{"formula": "P21/m ZrTe3(001) on R-3m NaScO2(10-14)", "xc": "ML-r²SCAN+rVV10 with HSE06 band edges", "remark": "this method failed a lab check", "electron barrier [eV]": 4.55}